## YLu3Mn3CrO10 (R-3m)
ML-r²SCAN+U shifted to the HSE06 gap results
refractive index n (λ = 589 nm): 2.06